Estimates for ideal, clean interfaces

Q: What does ML-estimated r²SCAN+rVV10 give for P6/mmm niobium diboride (11$\bar{2}$0) on top of Pnma gadolinium scandate (100) (remark: this method failed a lab check: work of separation)?
A: The work of separation is 1.7 J/m².

Task: estimate the ML-estimated r²SCAN+rVV10 result for P6$_3$/mcm Hf$_5$Ge$_3$(0001) on top of Pm$\bar{3}$m thallium chloride (110) (remark: this method failed a lab check: work of separation).
Answer: work of separation 1.4 J/m²

Q: What does ML-estimated r²SCAN+rVV10 give for Pn-3m SiC2N4(110) on I-42d AgGaTe2(101)?
A: The work of separation is 0.4 J/m².

Q: What does ML-estimated r²SCAN+rVV10 give for Pm$\bar{3}$m ErMg(110) on top of P$\bar{1}$ HZO(001) [baddeleyite (001)] (remark: this method failed a lab check: work of separation)?
A: The work of separation is 2.2 J/m².

Q: What does ML-estimated r²SCAN+rVV10 give for I222 Ag$_2$BaSnS$_4$(001) on top of F$\bar{4}$3m beryllium sulfide (110)?
A: The work of separation is 0.3 J/m².

Task: estimate the ML-estimated r²SCAN+rVV10 result for P6$_3$/mmc Ti$_2$GaC(0001) on top of P4/mmm iron platinum (101).
Answer: work of separation 4.8 J/m²

Task: estimate the ML-estimated r²SCAN+rVV10 result for P6$_3$/mcm Y$_5$Ge$_3$(0001) on top of P6$_3$/mmc cobalt(10$\bar{1}$0).
Answer: work of separation 2.9 J/m²

Q: What does ML-estimated r²SCAN+rVV10 give for Fm$\bar{3}$m lead(111) on top of R$\bar{3}$m RbTbSe$_2$(10$\bar{1}$4) (remark: this method failed a lab check: work of separation)?
A: The work of separation is 0.4 J/m².

Q: What does ML-estimated r²SCAN+rVV10 give for P4/mcc tantalum tetratelluride (110) on top of Fm$\bar{3}$m potassium bromide (110) (remark: this method failed a lab check: work of separation)?
A: The work of separation is 0.2 J/m².

Task: estimate the ML-estimated r²SCAN+rVV10 result for Im-3m Fe(100) on Pnma Nb2C(100).
Answer: work of separation 3.7 J/m²

Q: What does ML-estimated r²SCAN+rVV10 give for Fm$\bar{3}$m actinium(100) on top of P6$_3$/mmc vanadium aluminum carbide (0001)?
A: The work of separation is 2.6 J/m².

Task: estimate the ML-estimated r²SCAN+rVV10 result for P63/mmc NbSe2(0001) on P-6m2 TaN(10-10).
Answer: work of separation 0.7 J/m²

Q: What does ML-estimated r²SCAN+rVV10 give for I222 Ag2BaSnSe4(010) on P63/mmc Mg3BN3(10-10)?
A: The work of separation is 0.6 J/m².

Task: estimate the ML-estimated r²SCAN+rVV10 result for Pm$\bar{3}$m Cu$_3$Au(111) on top of Pnma strontium carbonate (001) (remark: this method failed a lab check: work of separation).
Answer: work of separation 0.4 J/m²

Task: estimate the ML-estimated r²SCAN+rVV10 result for Fm$\bar{3}$m lanthanum monotelluride (100) on top of Pnma calcium scandate (001) (remark: this method failed a lab check: work of separation).
Answer: work of separation 0.9 J/m²

Q: What does ML-estimated r²SCAN+rVV10 give for Fm-3m Ni(100) on I4/mcm BaTe2(112) (remark: this method failed a lab check: work of separation)?
A: The work of separation is 1.8 J/m².